Crystal & Space group & Theory & G [GPa] \\
\hline
CaHfPt$_5$Si$_2$ & P4/mmm & ML-DFT-r2SCAN & 74 \\
CrTiSi$_4$ & P4/mmm & ML-DFT-r2SCAN & 139 \\
Cs$_2$BaZn$_3$F$_{12}$ & R$\bar{3}$m & ML-DFT-r2SCAN & 25.3 \\
LaTl3Se6 & Pmmm & ML-DFT-r2SCAN & 13.5 \\
Sm7U2Fe17Si5C14 & P4/mbm & ML-DFT-r2SCAN & 89 \\
BaLa$_2$PdAg$_2$ & Pnma & ML-r²SCAN+rVV10 & 12.4 \\
Zr8Ga2Bi3Pd3Au5 & P21 & ML-DFT-r2SCAN & 47.1 \\
BaSbSeS$_2$ & I422 & ML-DFT-r2SCAN & 19.5 \\
Gd5MgTi3Al4Ga9 & Cm & ML-DFT-r2SCAN & 60 \\
Cu$_3$GeO$_4$ & Pmn2$_1$ & ML-r²SCAN+rVV10 & 25.4 \\
CuZnGa$_3$ & C2/m & ML-DFT-r2SCAN & 26.2 \\
LiMoOsAl & F-43m & ML-DFT-r2SCAN & 103 \\
Mn$_3$F$_8$·12H$_2$O & P$\bar{1}$ & ML-r²SCAN+U+rVV10 & 11.3 \\
Cs$_4$ZnBi$_2$ & R$\bar{3}$m & ML-DFT-r2SCAN & 3.79 \\
CrMoF$_5$ & C2/c & ML-r²SCAN+rVV10 & 22.5 \\
Pd$_5$Ni$_5$Cu$_2$ & P3$_1$21 & ML-DFT-r2SCAN & 64 \\